A fitted model's guesses for known or invented materials (not simulated directly):

CrRhS$_{3}$ in P2$_{1}$/m by ML-DFT-r2SCAN -> estimated E$_{g}$ 0.5 eV
(001) Sr$_{7}$Pt$_{6}$O$_{19}$ surface in Pmna by ML-DFT-r2SCAN -> surface energy σ 1.1 J m⁻²
(100) GaSiS$_{3}$ surface in P4$_{3}$2$_{1}$2 by ML-r2SCAN+rVV10 -> surface energy σ 0.2 J m⁻²
(011) PrSn$_{2}$Mn surface in Immm by ML-DFT-r2SCAN -> workfunction 3.6 eV
CuInAsS in P6$_{3}$mc by ML-DFT-r2SCAN -> bulk modulus 69 GPa
SrMo/a-Al$_{2}$O$_{3}$ stack by ML-DFT-r2SCAN (remark: a learned potential made the glass) -> work of separation with slabs frozen at the interface geometry 2.3 J m⁻²
GdZn2In in Pmma, (101) surface by ML-DFT-r2SCAN -> workfunction 3.8 eV
(010) SrTi$_{2}$SnO$_{6}$ surface in Ccc2 by ML-DFT-r2SCAN -> surface energy σ 0.8 J m⁻²
a-Co$_{47}$B$_{38}$Si$_{15}$ (2.679 g/cm3) by ML-r2SCAN+rVV10 (remark: a learned potential made the glass) -> Young's modulus 288 GPa
YNi$_{3}$ contact to InGaP$_{2}$(110) by ML-r2SCAN with HSE06 band edges (remark: this method failed a lab check) -> E$_{c}$ − E$_{F}$ at the interface 0.7 eV
(710) Al$_{9}$Y$_{5}$ surface in C2/m by ML-RPBE -> H adsorption energy (RPBE) -0.6 eV
(10$\bar{1}$4) SrHf(LaO$_{3}$)$_{2}$ surface in R$\bar{3}$c, from the bulk band edges by ML-DFT-r2SCAN -> E$_{vac}$ − E$_{VBM}$ 5.3 eV
Mg$_{4}$TeS$_{3}$ in R3m by ML-r2SCAN, without spin-orbit coupling, averaged at 300 K, over all directions -> mean hole effective mass m$_{h}$* 0.9 m₀
CdFeF$_{6}$ in P$\bar{3}$1c by ML-DFT-r2SCAN -> average electron effective mass 6 m₀
a-La$_{2}$O$_{3}$-Al$_{2}$O$_{3}$-SiO$_{2}$ (31.9 mol% SiO$_{2}$ and 20.2 mol% Al$_{2}$O$_{3}$, balance La$_{2}$O$_{3}$) by ML-DFT-HSE06 (remark: a learned potential made the glass) -> estimated band gap including tail states 5.3 eV
Ge in I4$_{1}$/amd, Ni in dilute solid solution by ML-DFT-r2SCAN -> impurity solution energy relative to its pure element 0.3 eV
a-Te$_{53}$Ag$_{26}$Sb$_{15}$Se$_{6}$ by ML-r2SCAN with HSE06's shift (remark: a learned potential made the glass; this method failed a lab check) -> estimated Tauc gap 0.5 eV
a-MgO-TiO$_{2}$-Ta$_{2}$O$_{5}$ (24.5 mol% TiO$_{2}$ and 6.4 mol% Ta$_{2}$O$_{5}$, balance MgO) by ML-r2SCAN+rVV10 (remark: a learned potential made the glass) -> formation energy per atom (E$_{form}$) -3.1 eV atom⁻¹
Ba$_{2}$Ru$_{2}$O$_{7}$ in Ima2 by ML-DFT-r2SCAN -> bulk modulus 128 GPa
KNa$_{2}$NpO$_{5}$ in Immm by ML-DFT-r2SCAN -> estimated E$_{g}$ 1.2 eV
Fdd2 Y3Ge5(001) on Ia-3 Ho2O3(100) by ML-r2SCAN+rVV10 with HSE06 band edges (remark: this method failed a lab check; 4f levels left out) -> E$_{c}$ − E$_{F}$ at the interface 1.7 eV
Mg2MnNi3Sb3 in Imm2 by ML-DFT-r2SCAN -> formation energy per atom -0.4 eV atom⁻¹
Fe(110) on top of Sc$_{2}$Si$_{2}$O$_{7}$(111) by ML-r2SCAN+rVV10 with HSE06 band edges -> E$_{c}$ − E$_{F}$ at the interface 2.0 eV
amorphous W56B28Ag16 by ML-DFT-r2SCAN (remark: a learned potential made the glass; the modulus is about 15% above a fully relaxed glass's) -> Young's modulus 197 GPa
a-B$_{2}$O$_{3}$-CaO-Ta$_{2}$O$_{5}$ (28.8 mol% B$_{2}$O$_{3}$ and 15.1 mol% Ta$_{2}$O$_{5}$, balance CaO) by ML-r2SCAN with HSE06's shift (remark: a learned potential made the glass; this method failed a lab check) -> estimated Tauc gap 5.4 eV
monolayer SnSe2 on Mo(111) by ML-r2SCAN+rVV10 with HSE06 band edges (remark: this method failed a lab check) -> E$_{c}$ − E$_{F}$ at the interface 0.3 eV
P63/mmc K3P(10-10) on F-43m GaSb(110) by ML-r2SCAN+rVV10 with HSE06 band edges -> band offset VBM(K$_{3}$P) − VBM(GaSb) -0.1 eV
a-Si$_{0.3}$Te$_{0.7}$ by an ML model of a learned potential -> ρ$_{mass}$ 4.3 g/cm3
BeInAlGeP$_{4}$ in I$\bar{4}$ by ML-DFT-r2SCAN -> estimated E$_{g}$ 1.4 eV
InAs/In0.5Ga0.5As on InP(001) by ML-HSE06 + spin-orbit coupling (remark: this method failed a lab check) -> band offset VBM(InAs) − VBM(In$_{0.5}$Ga$_{0.5}$As) 0.1 eV
MoSi62As in R3m, neutral Si vacancy, Si-rich by ML-r2SCAN+rVV10 -> formation energy E$_{f}$ 2.3 eV
amorphous Sb14Ge8S59Se19 by ML-r2SCAN+rVV10 (remark: a learned potential made the glass) -> mass density ρ$_{m}$ 3.4 g/cm3